Estimated by a model fitted to DFT

compound	symmetry	system	functional	remark	result
zinc-blende GaAs	-	Nb in place of one Ga atom beside a Be atom occupying a Ga site	ML-predicted HSE06	-	binding energy in the neutral charge state 1.03 eV
monoclinic HfO2	P21/c	C on O's site next to P on Hf's site	surrogate HSE06	-	binding energy (Fermi level at mid-gap) 2.79 eV
wurtzite GaN	-	Na at an interstitial site adjacent to the Ga vacancy	surrogate HSE06	shallow levels aren't counted	transition level above valence band (+1/0) 0.71 eV
rhombohedral LaAlO3	R-3c	As_La substitution paired with a N_O substitution	ML-estimated HSE06	shallow levels aren't counted	-1/-3 charge-state transition energy above the VBM 4.12 eV
alpha-quartz SiO2	-	Be_Si-Y_Si complex	ML-predicted HSE06	-	binding energy associated with Be_Si(0) + Y_Si(+1) → Be_Si–Y_Si(+1) 2.89 eV
ZrO2	P42/nmc	interstitially diffusing Pt in charge state +2, tetragonal	surrogate r2SCAN	-	rate-limiting migration barrier 2.43 eV
rock-salt MgO	-	vacancy of O next to interstitial Cl	ML-HSE06	shallow levels aren't counted	position of the +2/+1 level above the VBM 2.2 eV
InGaZnO4	P2/m	substitutional silver on the zinc sublattice next to yttrium in place of one gallium atom, an ordered alloy	surrogate HSE06	-	binding energy (positive if they attract) (Fermi level at mid-gap) 0.1 eV
monoclinic Ga2O3	-	Ni interstitial beside Ti substituting for Ga	ML-HSE06	-	binding energy (positive if they attract) (between neutral defects) 0.15 eV
wurtzite AlN	-	first-neighbour pair formed by Se substituting for N and In at a site normally held by Al	ML-estimated HSE06	shallow levels aren't counted	+1/0 thermodynamic level below the CBM 0.57 eV
4H-SiC	-	B_Si-Li_i pair	ML-estimated HSE06	-	neutral-state association energy 4.13 eV
wurtzite ZnO	-	Br substituting for O and Si on the Zn sublattice on neighbouring sites	ML-HSE06	-	binding energy (positive if they attract) (Fermi level at the valence band's top) -1.57 eV
diamond cubic Si	-	complex of Au substituting for Si and Au substituting for Si at nearest-neighbour separation	ML-HSE06	shallow levels aren't counted	transition level above valence band (+1/0) 0.07 eV
germanium	-	Bi atom occupying a Ge site paired with a Cu atom at an interstitial site	estimated HSE06	-	binding energy, neutral complex from neutral partners -0.04 eV
bixbyite Y2O3	-	nearest-neighbor pair of the oxygen vacancy and substitutional carbon on the oxygen sublattice	ML-estimated HSE06	shallow levels aren't counted	ε(+8/+6) − E_V 1.44 eV
In0.5Ga0.5As, with In and Ga in alternate (001) planes (the real alloy is mostly random)	-	Hf interstitial carrying total charge +2	ML-predicted r2SCAN	-	migration barrier 1.29 eV
zinc-blende ZnTe	-	one Ca atom in place of a host Zn atom in the first coordination shell of one Ni atom in an interstitial position	ML-estimated HSE06	-	charge-neutral pair binding energy 0.17 eV
quartz-type GeO2	-	Mo_Ge-Nb_Ge complex	surrogate HSE06	shallow levels aren't counted	position of the +3/+2 level above the VBM 1.99 eV
h-BN	P63/mmc	nearest-neighbor pair of K on the B site and Fe on the B site	ML-estimated HSE06	-	binding energy (positive if they attract) (between neutral defects) 1.42 eV
theta-Al2O3	-	nearest-neighbour pair of Ni at an interstitial site and one F atom in place of a host O atom	surrogate HSE06	-	charge-conserving binding energy for F_O(+1) + Ni_i(0) → F_O–Ni_i(+1) 0.44 eV
Hf0.5Zr0.5O2 in hafnia's polar orthorhombic form, with Hf and Zr in alternate (001) planes	-	oxygen interstitial beside lutetium in place of one hafnium atom	ML-estimated HSE06	-	binding energy (positive if they attract) (Lu_Hf(-1) + O_i(+2) → Lu_Hf–O_i(+1)) 0.68 eV
c-In2O3	-	substitutional Si on the In site immediately neighbouring an interstitial Be atom	ML-HSE06	-	fixed-charge binding energy for Si_In(+1) + Be_i(+2) → Si_In–Be_i(+3) 0.13 eV